These calculated values have been blurred a little, so none is exact

[approximate hybrid DFT (HSE06)] ferroelectric orthorhombic HfO2, Si-Al pair (SiHf–AlHf): transition level above valence band (0/-1) = 1.24 eV
[approximate hybrid DFT (HSE06)] bixbyite In2O3 (Ia-3, #206), H-H pair (H_i–H_i): binding energy (positive if they attract) (between neutral defects) = 0.13 eV
[approximate hybrid DFT (HSE06)] beta-Ga2O3, Ga-S pair (Ga_i–S_O) (remark: S_O–Ga_i(+5) may not be converged): binding energy (positive if they attract) (S_O(+2) + Ga_i(+3) → S_O–Ga_i(+5)) = -1.06 eV
[approximate hybrid DFT (HSE06)] rhombohedral LaAlO3 (R-3c), Ca on La's site next to a vacancy of O: binding energy (positive if they attract) (Ca_La(0) + v_O(+2) → Ca_La–v_O(+2)) = 0.31 eV
[approximate hybrid DFT (HSE06)] GaN, F-C pair (F_i–C_N) (remark: C_N–F_i(+1) can rearrange into a lower defect; the host may rearrange around C_N–F_i(+1); C_N–F_i can rearrange into a lower defect): transition level above valence band (+1/0) = 0.93 eV
[approximate hybrid DFT (HSE06)] Si, C-B pair (C_i–B_Si): transition level below conduction band (0/-1) = -0.12 eV
[approximate hybrid DFT (HSE06)] InGaZnO4 (P2/m, #10), oxygen–indium divacancy (VO–VIn), alloy in an ordered configuration: binding energy (positive if they attract) (v_In(-3) + v_O(+2) → v_In–v_O(-1)) = 2.61 eV
[approximate hybrid DFT (HSE06)] 4H-SiC, P-P pair (PSi–PC): binding energy (positive if they attract) (between neutral defects) = 1.15 eV